Estimates from a network trained on simulations for known or invented materials (not first-principles results)

[ML-DFT-r2SCAN] Ba2ZnN (P3): formation energy = -0.45 eV/atom
[ML-DFT-r2SCAN] spinel sodium tungstate: static dielectric constant = 5.99
[ML-DFT-r2SCAN] Ca3Si2Ni13 (No. 10), (11-1) surface plane: surface energy = 1.75 J/m2
[ML-r2SCAN with hybrid band edges] amorphous Hf0.6La0.4O1.8/InP insulator-semiconductor interface (remark: a learned potential made the glass; this method failed a lab check): electron barrier = 2.65 eV
[ML-DFT-HSE06] Li2ThP2 (No. 164), P vacancy (remark: further charges may be stable): transition level above valence band (0/-1) = 1.90 eV
[ML-r2SCAN+rVV10] Zn15RhS16 (No. 217): formation energy = -0.90 eV/atom
[ML-HSE06+SOC] In0.5625Al0.4375As0.4375P0.5625/In0.5Al0.5As on GaAs(001) (remark: this method failed a lab check): hole barrier from the first layer into the second = -0.27 eV
[ML-DFT (LDA)] LuNbO4 (lutetium niobate) (No. 109): predicted band gap = 2.81 eV
[ML-r2SCAN+rVV10] C14H22N2Sn (No. 63): formation energy = -0.06 eV/atom
[ML-r2SCAN+rVV10] Mg(0001) coating on HfGeO4(112) (scheelite structure) (remark: this method failed a lab check): work of separation = 2.08 J/m²
[ML-r2SCAN+rVV10] LaPdGe3 (No. 107), (001) surface plane: work function = 4.24 eV
[ML-r2SCAN+rVV10] Nb(110) [Im-3m] on SrNb2O6(010) [P21/c] (remark: this method failed a lab check): work of separation = 2.07 J/m²
[ML-DFT-r2SCAN] BaAl2O4 (barium aluminate) (No. 62), T/K = 300: isotopically pure lattice thermal conductivity = 6.2 W/(m K)
[ML-r2SCAN+rVV10] BaCdTe2 (No. 160), interchange of one Cd atom and one Ba atom, charge: 0: energy to exchange two nearby atoms = 1.36 eV
[an ML model of a dielectric-dependent hybrid+SOC] SrZr0.5Sn0.5O3/SrHf0.25Ge0.75O3 on CaTiO3(001) (remark: this method failed a lab check): hole barrier from the first layer into the second = -0.44 eV
[ML-HSE06 with spin-orbit coupling where it matters, averaged at 300 K] PbSnI4 (No. 10), carriers: holes: mean hole mass in HSE06 = 0.85 mₑ